ML-PBEsol gives monoclinic Y<sub>5</sub>Se<sub>8</sub> (C2/m, No. 12) a ΔE<sub>f</sub> of -1.78 eV/atom.
ML-r²SCAN gives the Pd<sub>5</sub>B<sub>2</sub>/Ga<sub>2</sub>AsP(001) interface an areal energy density of the interface of 0.60 J/m².